Machine-learning estimates, not calculations

| formula | space group | system | method | result |
|---|---|---|---|---|
| anatase TiO2 | - | P on the Ti sublattice as a nearest neighbour of the Mn interstitial | estimated HSE06 | charge-conserving binding energy for P_Ti(+1) + Mn_i(+1) → P_Ti–Mn_i(+2) 0.63 eV |
| HfZrO4 | Pc | Cd on Zr's site next to Ta on Hf's site, an ordered alloy | ML-estimated HSE06 | association energy for Cd_Zr(-2) + Ta_Hf(0) → Cd_Zr–Ta_Hf(-2) 0.19 eV |
| orthorhombic Si2N2O | - | F_O-Ti_Si pair | ML-predicted HSE06 | energy gain upon F_O(+1) + Ti_Si(0) → F_O–Ti_Si(+1) 0.6 eV |
| alpha-quartz SiO2 | P3221 | Y in place of one Si atom paired with an extra, interstitial N atom | ML-predicted HSE06 | complex binding energy, Y_Si(0) + N_i(+1) → Y_Si–N_i(+1) 2.19 eV |
| β-Ga2O3 | - | Sn_Ga-F_i complex | ML-HSE06 | binding energy when E_F lies at mid-gap 0.63 eV |
| monoclinic HfO2 | P21/c | Cu on the Hf sublattice adjacent to substitutional Nb on the Hf site | ML-predicted HSE06 | neutral binding energy 3.3 eV |
| C | Fd-3m | O_C-C_i pair | ML-predicted HSE06 | binding energy (positive if they attract) (Fermi level at the valence band's top) 3.48 eV |
| wurtzite AlN | P63mc | nearest-neighbour configuration of C at a site normally held by N and Cl substituting for N | ML-predicted HSE06 | binding energy (positive if they attract) (C_N(-1) + Cl_N(+2) → C_N–Cl_N(+1)) 1.23 eV |
| hafnon, HfSiO4 | - | nearest-neighbor pair of tungsten substituting for hafnium and magnesium replacing a silicon atom | ML-HSE06 | charge-neutral pair binding energy 5.75 eV |
| wurtzite GaN | P63mc | single Fe atom replacing Ga as a nearest neighbour of the Cu interstitial | surrogate HSE06 | complex binding energy with E_F at mid-gap 0.33 eV |
| MgO | Fm-3m | single P atom replacing O and K on the Mg sublattice on neighbouring sites | estimated HSE06 | charge-conserving binding energy for K_Mg(-1) + P_O(0) → K_Mg–P_O(-1) 0.38 eV |
| bixbyite In2O3 | - | 1NN complex of W at a site normally held by In with the Hf_In substitutional defect | ML-HSE06 | binding energy of the +3 complex -0.53 eV |